Machine-learning estimates, not calculations

BaWO4(101) with a Nb(110) overlayer; ML-estimated r2SCAN+rVV10 (remark: this method failed a lab check: a work of adhesion's change between two substrates); W_sep: 0.8 J m⁻²
cubic ScPd3(111) deposited on tetragonal TaO2(100); ML-estimated r2SCAN+rVV10; W_sep: 2.1 J m⁻²
orthorhombic IrSi(010) deposited on hexagonal WS2(0001); ML-estimated r2SCAN+rVV10 (remark: this method failed a lab check: work of separation); W_sep: 1.3 J m⁻²
K-terminated KMgF3(001) with a Na(110) overlayer; ML-estimated r2SCAN+rVV10 (remark: this method failed a lab check: a work of adhesion's change between two substrates); W_sep: 0.2 J m⁻²
cubic Na2Te(111) deposited on tetragonal Cu2CdSiTe4(001); ML-estimated r2SCAN+rVV10; W_sep: 0.4 J m⁻²
rhombohedral BaSiF6(11-20) deposited on rhombohedral CrGeTe3(0001); ML-estimated r2SCAN+rVV10; W_sep: 0.2 J m⁻²
Mo-terminated SrMoO3(001) with a TiN(001) overlayer; ML-estimated r2SCAN+rVV10 (remark: this method has passed no lab check, and failed one on pairs that react); W_sep: 1.9 J m⁻²
hexagonal Sm(0001) deposited on hexagonal Ru(0001); ML-estimated r2SCAN+rVV10; W_sep: 3.9 J m⁻²
Sc-terminated ScB2(11−21) with an Ag(111) overlayer; ML-estimated r2SCAN+rVV10 (remark: this method has passed no lab check, and failed one on pairs that react); W_sep: 1.7 J m⁻²
cubic HfIr3(100) deposited on tetragonal SrS2(112); ML-estimated r2SCAN+rVV10 (remark: this method failed a lab check: work of separation); W_sep: 2.8 J m⁻²
ZrSi2(001) with a La(001) overlayer; ML-estimated r2SCAN+rVV10 (remark: this method has passed no lab check, and failed one on pairs that react); W_sep: 2.4 J m⁻²
cubic BAs(111)B deposited on tetragonal Bi2O2Te(112); ML-estimated r2SCAN+rVV10; W_sep: 1.8 J m⁻²
I41/amd Sn(110) on P42/mnm GeO2(100); ML-estimated r2SCAN+rVV10 (remark: this method failed a lab check: work of separation); W_sep: 0.4 J m⁻²
cubic Na(111) deposited on tetragonal NbP(101); ML-estimated r2SCAN+rVV10; W_sep: 1.8 J m⁻²
cubic ThGe(100) deposited on hexagonal AuSn(10-11); ML-estimated r2SCAN+rVV10; W_sep: 1.9 J m⁻²
Pm-3m HoRh(100) on Fm-3m Au(111); ML-estimated r2SCAN+rVV10; W_sep: 3.1 J m⁻²
Ta3N5(011) with a Pt(001) overlayer; ML-estimated r2SCAN+rVV10 (remark: this method failed its lab check); W_sep: 2.3 J m⁻²
Fm-3m Co2FeAl(111) on R-3c IrF3(10-11); ML-estimated r2SCAN+rVV10 (remark: this method failed a lab check: work of separation); W_sep: 2.7 J m⁻²
orthorhombic YSi(010) deposited on trigonal MgAl2C2(0001); ML-estimated r2SCAN+rVV10 (remark: this method failed a lab check: work of separation); W_sep: 1.4 J m⁻²
Ibam Ti6Ge5(010) on Fd-3m LaPt2(100); ML-estimated r2SCAN+rVV10; W_sep: 2.8 J m⁻²
hexagonal ZrTe(11-20) deposited on cubic MgO(100); ML-estimated r2SCAN+rVV10 (remark: this method failed a lab check: work of separation); W_sep: 0.4 J m⁻²
cubic SrMg(110) deposited on hexagonal ZnS(10-10); ML-estimated r2SCAN+rVV10 (remark: this method failed a lab check: work of separation); W_sep: 1.2 J m⁻²
Ta-terminated ε-TaN-type TaN(0001) with an Y(0001) overlayer; ML-estimated r2SCAN+rVV10 (remark: this method has passed no lab check, and failed one on pairs that react); W_sep: 4.1 J m⁻²
tetragonal TbPO4(110) deposited on trigonal SnSe2(0001); ML-estimated r2SCAN+rVV10; W_sep: 0.2 J m⁻²